intermetallic La2Cu4InAl3 (space group P-4m2, tetragonal) / ML-r2SCAN / bulk elastic modulus 87 GPa
Ra3V2FeO9 (radium vanadium iron oxide) (space group Pna2_1, orthorhombic) / ML-HSE06 / ε∞ 4.07
non-crystalline (Nb2O5)0.55(MgO)0.45 / ML-r²SCAN+rVV10 (remark: a learned potential made the glass) / modulus of elasticity in tension 83 GPa
Sc2GaCrO6 (space group R3) / ML-r²SCAN+U and HSE06 / ε∞ 4.30
non-crystalline Ca42Ge30Si28 / ML-r²SCAN+rVV10 (remark: a learned potential made the glass) / formation energy per atom (E_form) -0.34 eV per atom
intermetallic TaRuRhIr (space group Pmmm, orthorhombic) / ML-r2SCAN / bulk elastic modulus 315 GPa
Ba10SnGeBi4 (space group Pnma, orthorhombic) / ML-HSE06 / estimated band gap 0.65 eV
trigonal MgBr2 (0001)/hexagonal Ru (0001), fit 2 / ML-r²SCAN+rVV10 (remark: this method failed a lab check) / work of separation W_sep 0.53 J m-2
C12H20N2O2S (space group P2_1, monoclinic) / ML-r²SCAN+rVV10 / effective mass (holes) 10.9 mₑ
BiRhSe (bismuth rhodium selenide) (space group P2_13, cubic), fluorine at the selenium position / ML-r²SCAN with HSE06 band edges (remark: further charges may be stable) / (+/0) thermodynamic transition level above the valence band edge 0.69 eV
intermetallic HoTcCu (space group Imma, orthorhombic) / ML-PBEsol / heat of formation -0.16 eV per atom
Y2NiSnSe6 (space group Pmc21), at 300 K / ML-r2SCAN / kL (no isotope scattering) 1.24 W/(m·K)
Cu2Co10Zn2AlTa2 (space group Cm, monoclinic) / ML-r2SCAN / plasma frequency ωp 2.80 eV
SrSnO3 (strontium tin oxide) (space group Pbam, orthorhombic), chlorine at the oxygen position, at the chemical potential limit most favorable to the defect / ML-r²SCAN with HSE06 band edges (remark: further charges may be stable) / formation energy (EF = Eg/2) 1.51 eV
C12K11N3O7 (space group P2, monoclinic) / ML-HSE06 / estimated band gap 3.88 eV
Zr3Au on Si(111) / ML-r²SCAN with HSE06 band edges (remark: this method failed a lab check) / Schottky barrier Φn 0.27 eV
non-crystalline Al0.76Zr0.16Hf0.08O0.648N0.648 / ML-r2SCAN (remark: a learned potential made the glass) / εs 13.6
CaCd2O3 (space group Cmc21) / ML-r2SCAN / ε∞ 4.12
non-crystalline (La2O3)0.361(ZrO2)0.422(HfO2)0.218 / ML-r²SCAN with HSE06's shift (remark: a learned potential made the glass; this method failed a lab check) / estimated band gap energy by the Tauc method 5.24 eV
TiBa2SiP4 (space group C2/m, monoclinic), (131) face / ML-r2SCAN / E_surf 0.54 J m-2
AlSiSe3 (space group P-31m, trigonal), (0001) face / ML-RPBE / CO adsorption energy (RPBE) 0.04 eV
tetragonal TeO2 (100)/cubic InSb (111)A / ML-r²SCAN+rVV10 (remark: this method failed a lab check) / work of separation W_sep 0.76 J m-2
Pm-3n Mo3Ga(100) on Cmm2 V2MoO8(010) / ML-r²SCAN+rVV10 (remark: this method failed a lab check) / work of separation W_sep 3.08 J m-2
Al2BiP (aluminum bismuth phosphide) (space group I-42d, tetragonal) / ML-r²SCAN and r²SCAN+rVV10 / ε(0) 12.6
Ca2MgFe3AuN2 (space group P4/mmm), neutral Au vacancy, Au-rich / ML-r2SCAN / defect formation enthalpy ΔHf 1.86 eV
Ge4Se9 (space group Pca2_1, orthorhombic), bromine at the selenium position / ML-HSE06 (remark: further charges may be stable) / (+/0) thermodynamic transition level above the valence band edge 1.29 eV
P2Te2S (space group R-3m, rhombohedral) / ML-r2SCAN / ε_elec from r2SCAN 28.9
β-Al1.25In0.5Ga0.25O3/β-Al0.5In0.5GaO3 on β-Al0.75Ga1.25O3(010) / an ML model of a dielectric-dependent hybrid + spin-orbit coupling (remark: this method failed a lab check) / VBO (first layer − the second layer) -0.35 eV
Sc3Pd2Ge3 (scandium palladium germanide) (space group Cmcm, orthorhombic), neutral vacancy on the germanium sublattice, Ge-rich limit / ML-r2SCAN / defect formation enthalpy ΔHf 2.27 eV
VNi3 in contact with Si (111), with segregated Zn / ML-r²SCAN with HSE06 band edges (remark: this method failed a lab check) / Schottky barrier Φn 0.61 eV
Si5O4S6 (space group I-4) / ML-HSE06 / estimated band gap 4.93 eV
Sm in contact with Cd2SeTe (110) / ML-r2SCAN / interfacial energy σ -2.86 J m-2